# Properties predicted by machine learning for possibly hypothetical materials (not calculations)

NP3Sr6 in R-3, neutral nitrogen vacancy defect (VN), nitrogen-rich environment by ML-r²SCAN => ΔE_f 2.26 eV
ScAl3(111) deposited on KAlF4(102) by ML-r²SCAN+rVV10 with HSE06 band edges (remark: this method failed a lab check) => Schottky barrier to the conduction band 2.57 eV
Ca2NbNdO6 in Pc, at 300 kelvin by ML-r²SCAN => phonon thermal conductivity of the isotopically pure crystal 1.75 W/mK
BaO5Ti2 in Pnma, substitutional promethium impurity at the barium site (PmBa) by ML-HSE06 (remark: further charges may be stable; 4f levels left out) => (+1/0) defect level above the top of the valence band 4.08 eV
S4SrTm2 in P2 by ML-r²SCANh (remark: without LO-TO splitting) => ω_max(Γ) 335 cm⁻¹
amorphous Ge30Se7Te44S19 by ML-r²SCAN+rVV10 (remark: a learned potential made the glass) => modulus of elasticity 20.2 GPa
Ca3Cu2Mg3 in Cmcm, neutral copper vacancy defect (VCu), copper-rich environment by ML-GGA-PBEsol => ΔE_f 0.54 eV
InK2Se4Tl in I-4, neutral selenium vacancy defect (VSe), selenium-rich environment by ML-r²SCAN+rVV10 => ΔE_f 1.41 eV
S2Si in I-42d, substitutional chromium impurity at the silicon site (CrSi) by ML-r²SCAN with HSE06 band edges (remark: further charges may be stable) => (0/-1) defect level above the top of the valence band 2.13 eV
F24MoP2Sb2W in P-1 by ML-r²SCAN+rVV10 (remark: without LO-TO splitting) => ω_max(Γ) 938 cm⁻¹
1L-GeS supported on Ta(111) by ML-r²SCAN+rVV10 with HSE06 band edges (remark: this method failed a lab check) => Schottky barrier to the conduction band 1.27 eV
Y3Pt4Si2 in C2/m by ML-r²SCAN => ω_p 3.71 eV
bilayer MnP2Se4 by ML-r²SCAN+rVV10 (remark: this method failed a lab check) => interlayer separation energy 0.260 J m⁻²
MgSe5Zn4 in R3m, interstitial selenium (Se_i) diffusion, path: the easiest by ML-HSE06 on a learned potential's paths => migration energy 0.28 eV
junction between GaAs and Zn0.8125Cd0.1875S0.3125Se0.6875 (substrate: Si(001)) by ML-HSE06 + spin-orbit coupling (remark: this method failed a lab check) => valence band offset E_v(GaAs) − E_v(Zn0.8125Cd0.1875S0.3125Se0.6875) 1.04 eV
CaY4Si3O13 in P63, (10-10) surface by ML-r²SCAN => IP 6.27 eV
C11H9F2NO3 in P21 by ML-HSE06 => estimated band gap E_g 4.42 eV
BaHfSi2O7 in C2 by ML-r²SCAN (remark: without LO-TO splitting) => ω_max(Γ) 1041 cm⁻¹
amorphous Co0.52Zr0.23Ge0.25 by ML-r²SCAN (remark: a learned potential made the glass) => material density 7.94 g/cm^3
B4Ba2O11Sc2 in C2/c, substitutional fluorine impurity at the oxygen site (FO) by ML-r²SCAN with HSE06 band edges (remark: further charges may be stable) => (+1/0) defect level above the top of the valence band 4.44 eV
Cu7In4LaY8 in P-3m1 by ML-r²SCAN => ω_p 2.53 eV
PtZr6 (0001) in P63/m by ML-r²SCAN => WF 3.93 eV
amorphous Si0.78Ta0.13Al0.09O2.02 by ML-r²SCAN (remark: a learned potential made the glass) => estimated band gap including tail states 4.02 eV
amorphous Zr55Ta40Mo5 oxide by ML-r²SCAN with HSE06's shift (remark: a learned potential made the glass; this method failed a lab check) => estimated E_Tauc 4.49 eV